Machine-learning estimates (not first-principles results)

ML-r²SCAN+rVV10 gives La2O3-P2O5 glass (25 mol% P2O5, balance La2O3) (remark: a learned potential made the glass) a formation energy relative to the pure elements of -3.49 eV/atom.

ML-r²SCAN+rVV10 predicts that La2O3-GeO2-MgO-In2O3 glass (31.5 mol% MgO, 26 mol% La2O3 and 11 mol% In2O3, balance GeO2) (remark: a learned potential made the glass) has a formation energy relative to the pure elements of -2.78 eV/atom.

ML-r²SCAN predicts that non-crystalline Fe61Mo39 (remark: a learned potential made the glass) has a formation energy relative to the pure elements of 0.28 eV/atom.

ML-r²SCAN+rVV10 predicts that amorphous As46Sb13Se41 (remark: a learned potential made the glass) has a formation energy relative to the pure elements of -0.01 eV/atom.

ML-r²SCAN+rVV10 predicts that amorphous In61Fe21Ga18 oxide (remark: a learned potential made the glass) has a formation energy relative to the pure elements of -1.88 eV/atom.

ML-r²SCAN+rVV10 gives HfO2-PbO-Al2O3-Bi2O3 glass (38.1 mol% PbO, 12.5 mol% Al2O3 and 6.5 mol% Bi2O3, balance HfO2) (remark: a learned potential made the glass) a formation energy relative to the pure elements of -2.72 eV/atom.

ML-r²SCAN predicts that amorphous W40Ni43Mo17 (remark: a learned potential made the glass) has a formation energy relative to the pure elements of 0.23 eV/atom.

ML-r²SCAN+rVV10 predicts that amorphous Cu78Sr22 oxide (remark: a learned potential made the glass) has a formation energy relative to the pure elements of -1.49 eV/atom.

ML-r²SCAN+rVV10 gives Bi2O3-Ta2O5 glass (41 mol% Ta2O5, balance Bi2O3) (remark: a learned potential made the glass) a formation energy relative to the pure elements of -2.20 eV/atom.

ML-r²SCAN+rVV10 gives W33S33Lu25Se9 glass (remark: a learned potential made the glass) a formation energy relative to the pure elements of -0.89 eV/atom.

ML-r²SCAN+rVV10 predicts that In2O3-SnO2-Al2O3 glass (18.2 mol% SnO2 and 9.1 mol% Al2O3, balance In2O3) (remark: a learned potential made the glass) has a formation energy relative to the pure elements of -1.92 eV/atom.

ML-r²SCAN+rVV10 gives ZnO-Ga2O3-SnO2-Al2O3 glass (30.4 mol% SnO2, 16.5 mol% Ga2O3 and 10.1 mol% Al2O3, balance ZnO) (remark: a learned potential made the glass) a formation energy relative to the pure elements of -2.00 eV/atom.

ML-r²SCAN+rVV10 predicts that Si0.63Al0.19Ca0.18O0.55N0.79 glass (remark: a learned potential made the glass) has a formation energy relative to the pure elements of -1.96 eV/atom.

ML-r²SCAN gives amorphous Mo49B41W10 (remark: a learned potential made the glass) a formation energy relative to the pure elements of -0.06 eV/atom.

ML-r²SCAN+rVV10 gives Se58Sb32Nb10 glass (remark: a learned potential made the glass) a formation energy relative to the pure elements of -0.30 eV/atom.

ML-r²SCAN+rVV10 gives Si45Te35Sb20 glass (remark: a learned potential made the glass) a formation energy relative to the pure elements of 0.09 eV/atom.

ML-r²SCAN+rVV10 gives amorphous Ge19Te56Se25 (remark: a learned potential made the glass) a formation energy relative to the pure elements of -0.01 eV/atom.

ML-r²SCAN gives non-crystalline W92Cu8 (remark: a learned potential made the glass) a formation energy relative to the pure elements of 0.43 eV/atom.

ML-r²SCAN+rVV10 gives Te74As20Ge6 glass (remark: a learned potential made the glass) a formation energy relative to the pure elements of 0.12 eV/atom.

ML-r²SCAN predicts that non-crystalline Co68Fe24P8 (remark: a learned potential made the glass) has a formation energy relative to the pure elements of 0.00 eV/atom.

ML-r²SCAN gives amorphous Ti65Ir20Ta15 (remark: a learned potential made the glass) a formation energy relative to the pure elements of -0.32 eV/atom.

ML-r²SCAN+rVV10 predicts that amorphous Al55Mg20Si17B8 oxide (remark: a learned potential made the glass) has a formation energy relative to the pure elements of -3.07 eV/atom.

ML-r²SCAN+rVV10 gives H40Si28N20O12 glass (2.627 g/cm3) (remark: a learned potential made the glass) a formation energy relative to the pure elements of -0.83 eV/atom.

ML-r²SCAN+rVV10 gives amorphous Nb46Y29Si25 oxide (remark: a learned potential made the glass) a formation energy relative to the pure elements of -3.17 eV/atom.